Surrogate-model predictions

| Crystal | Space group | Method | Result |
|---|---|---|---|
| EuCa2I6 | R-3m | ML-r2SCAN+rVV10 shifted to the HSE06 gap | refractive index n (λ → ∞) 1.85 |
| La6Cd2FeSbO15 | C2/c | ML-r²SCAN | refr. index 2.14 |
| TiFe4Ir | F-43m | ML-r²SCAN | interband imaginary permittivity ε″ at 1 eV 49.1 |
| Sr3CaSn2Te2Se2S2 | P2/m | ML-r2SCAN+rVV10 shifted to the HSE06 gap | Abbe's number 6.3 |
| V2O3(TeO4)2 | R32 | ML-r2SCAN+rVV10 | density ρ 4.51 g/cm3 |
| Sc2Rh5GeC2 | P4/mbm | ML-r²SCAN | 700–1350 nm absorption cross section per volume of a sphere in water in the small-particle limit 5.21 μm²/μm³ |
| WCrIrO6 | P42nm | ML-r2SCAN+U | dE_g/dP -2 meV/GPa |
| K5Br4F | Immm | ML-r2SCAN+rVV10 shifted to the HSE06 gap | optical birefringence (λ → ∞) 0.0029 |